Crystal, Symmetry, Method, Bulk modulus B0 [GPa]
LaPd4Bi4, I4/m, ML-r2SCAN+rVV10, 69